1. FrMgSb (P63/mmc), interstitial Sb: ML-HSE06 (remark: further charges may be stable) (0/-1) level relative to the valence band maximum 0.79 eV
2. Cs4Na2Ti2O7 (P21/c), (101) surface: ML-r2SCAN valence band maximum below the vacuum level 3.51 eV
3. HfTi2Sn3Al2O9N2 (P3), neutral N vacancy, N-rich: ML-r2SCAN defect formation enthalpy ΔH_f 7.04 eV
4. GaSb/In0.75Ga0.25As0.5625Sb0.4375 on AlSb(001): ML-HSE06 + spin-orbit coupling (remark: this method failed a lab check) conduction band offset (In0.75Ga0.25As0.5625Sb0.4375 relative to GaSb) -0.60 eV
5. SiC (R3m), P on C's site: ML-HSE06 (remark: further charges may be stable) (+1/0) level relative to the valence band maximum 2.75 eV
6. bilayer Au3Se2: ML-r2SCAN+rVV10 (remark: this method failed a lab check) work of separation W_sep 0.420 J/m²
7. Ca3GaSn3 (C2/m): ML-HSE06 predicted E_g 0.00 eV
8. junction between GaAs and In0.0625Al0.4375Ga0.5As, pseudomorphic on Ge(110): ML-HSE06 + spin-orbit coupling (remark: this method failed a lab check) valence band offset (GaAs relative to In0.0625Al0.4375Ga0.5As) 0.22 eV
9. IrLa4S3 (Cmmm), (010) surface plane: ML-r2SCAN+rVV10 γ_surf 0.83 J/m²
10. IrGaLaO6 (P-31c): ML-r2SCAN hole effective mass m_h* 3.9 m_e
11. B4GeO8 (C2/m), lithium interstitial (Li(i)): an ML model of the study of a defect (r2SCAN, against HSE06's band edges) (remark: further charges may be stable) defect formation energy at mid-gap under the most favorable growth conditions 0.99 eV
12. RhBe2LiO4 (R-3m): ML-DD-r2SCANH with spin-orbit coupling predicted E_g 4.41 eV
13. MnZrHf2 (Cmcm): ML-r2SCAN formation enthalpy -0.01 eV per atom
14. ZnZr2 (I4/mmm): ML-r2SCAN electron-phonon resistivity at 300 K 47 μΩ-cm
15. Sr3Nb2O7 (I4/mmm), neutral O vacancy, O-rich: ML-r2SCAN defect formation enthalpy ΔH_f 6.16 eV
16. BaSrIn2Se5 (Pbca): ML-HSE06 predicted E_g 2.21 eV
17. Pd (P6_3/mmc), (10-10) surface plane: ML-r2SCAN+rVV10 work function 5.17 eV
18. CuAlSeS (Cc): ML-HSE06 ε_inf 5.84
19. P63/mcm Hf5Si3(0001) on P4/nmm BiOF(001), fit 2: ML-r2SCAN+rVV10 with HSE06 band edges (remark: this method failed a lab check) E_c − E_F at the interface 0.86 eV
20. a-Bi0.53B0.47O0.75N0.5: ML-r2SCAN (remark: a learned potential made the glass) static relative permittivity 18.9
21. a-S41Si37Te14Ge8: ML-r2SCAN+rVV10 (remark: a learned potential made the glass) E-modulus 22.4 GPa
22. a-Si54Fe25N21 (2.580 g/cc): ML-r2SCAN+rVV10 (remark: a learned potential made the glass) E-modulus 182 GPa
23. Ga7Cu2Ir (P4/mnc): ML-r2SCAN elastic shear modulus 52 GPa
24. Li(100) [Im-3m]/SrNiF6(11-20) [R-3m] interface: ML-r2SCAN+rVV10 with HSE06 band edges (remark: this method failed a lab check) E_c − E_F at the interface 0.49 eV